# Approximate values from a learned model

ML-HSE06 run on trigonal BiO₉Os₃ in P3̄c1 finished: formation energy per atom = -0.94 eV per atom
ML-r2SCAN+rVV10 run on tetragonal MnPRb in P4/nmm finished: modulus of rigidity (G) = 20.1 GPa
ML-r2SCAN+U+rVV10 run on hexagonal Cl₉Cr₂K₃ in P6₃/mmc finished: m_h* = 5.1 m0
ML-HSE06 run on monoclinic S₄ScSiTl in P2₁, point defect Si_Sc (remark: further charges may be stable) finished: (+/0) defect level above the top of the valence band = 1.92 eV
ML-HSE06 with spin–orbit coupling run on AlAs0.4375Sb0.5625/In0.4375Ga0.5625As0.5Sb0.5 on In0.5Ga0.5Sb(110) (remark: this method failed a lab check) finished: conduction band offset E_c(second layer) − E_c(first layer) = -0.86 eV
ML-r2SCAN+rVV10 run on monolayer α-In2Se3 (tetrahedral In down) on PdBi2 finished: work of adhesion W_adh for rigid separation = 0.32 J m-2
ML-HSE06 with spin–orbit coupling run on CdZnO (18.75% Cd)/AlGaN (43.75% Al) heterostructure, strained to GaN (0001) (remark: this method failed a lab check) finished: conduction band offset E_c(second layer) − E_c(first layer) = 1.32 eV
ML-r2SCAN with HSE06's shift run on glassy boron aluminum silicon zirconium oxide (B₀.₄₂Al₀.₃₁Si₀.₁₇Zr₀.₁O₁.₆₃₅) (remark: a learned potential made the glass; this method failed a lab check) finished: estimated optical band gap E_g from the Tauc plot = 5.92 eV